Surrogate-model predictions for real and hypothetical materials (not first-principles results).

Re4PS8Br2 (P-1, No. 2) / ML-r2SCAN / high-frequency dielectric constant ε∞ (r2SCAN) 6.91
Mg3ZnSi3As6S (R3, No. 146) / ML-r2SCANh / electronic part of the relative permittivity (εel) 7.82
NaBa3BiO6 (R-3c, No. 167) / ML-r2SCAN+U and HSE06 / electronic part of the relative permittivity (εel) 3.76
MgScGaGeO6 (P3m1, No. 156) / ML-r2SCAN / high-frequency dielectric constant ε∞ (r2SCAN) 3.74
Cs2SiAs2 (Ibam, No. 72) / ML-r2SCAN and r2SCAN+rVV10 / electronic part of the relative permittivity (εel) 5.58
TlNpBr6 (R-3, No. 148) / ML-r2SCAN / high-frequency dielectric constant ε∞ (r2SCAN) 5.15
Ta2MoO7 (Cm, No. 8) / ML-HSE06 / electronic part of the relative permittivity (εel) 5.45
La2PtO5 (P42/m) / ML-r2SCAN / high-frequency dielectric constant ε∞ (r2SCAN) 5.58
BaSiSe3 (Pnma, No. 62) / ML-HSE06, on the structure from r2SCAN+rVV10 / ion-clamped dielectric constant from the HSE06 hybrid functional 5.41
Al2Pt2O7 (C2/c, No. 15) / ML-r2SCAN / electronic part of the relative permittivity (εel) 5.19
Na2Y2B2TeO10 (P21/c) / ML-r2SCAN / electronic part of the relative permittivity (εel) 3.14
LiBeGa3Si33C36 (Cm) / ML-r2SCAN / high-frequency dielectric constant ε∞ (r2SCAN) 6.61